NdV$_{2}$Sn has an ML-estimated shear modulus μ of 61 GPa.